compound; symmetry; functional; mean electron mass [m_e]
orthorhombic CaZn(VO4)(OH); P212121, no. 19; ML-r2SCAN; 5
SrCaTiO4; P-4; ML-r2SCAN+rVV10, without spin-orbit coupling, over all directions; 1.3
tetragonal ErBi2O4Cl; P4/mmm, no. 123; ML-r2SCAN; 0.3
C20H36N4O10; P-1; ML-r2SCAN+rVV10; 9
triclinic C32H30Ag2N4O8; P-1, no. 2; ML-r2SCAN+rVV10; 6
hexagonal K3LaTiGeO7; P63/mmc, no. 194; ML-r2SCAN; 1.8
monoclinic CuZn7Ni8O16; C2/m, no. 12; ML-r2SCAN+U; 4
monoclinic Tl2MoBr4Cl2; C2/m, no. 12; ML-r2SCAN+U+rVV10; 1.8
monoclinic C10H18O4S2; P21/c, no. 14; ML-r2SCAN+rVV10; 4
tetragonal K2NiCl5; I4mm, no. 107; ML-r2SCAN+U+rVV10; 3
orthorhombic K2Cu2ZrTe4; C222, no. 21; ML-r2SCAN+rVV10; 0.7
triclinic Cd(La2H6OS)2(SLaN)2; P-1, no. 2; ML-r2SCAN+rVV10; 1.8
trigonal NiVSbO6; P-31c, no. 163; ML-r2SCAN+U; 1.7
tetragonal Rb2AsCl5; I4mm, no. 107; ML-r2SCAN+rVV10; 1.1
triclinic C6H3N2SBr; P-1, no. 2; ML-r2SCAN+rVV10; 5
C24H28K2CaP16O2; P-1; ML-r2SCAN+rVV10; 5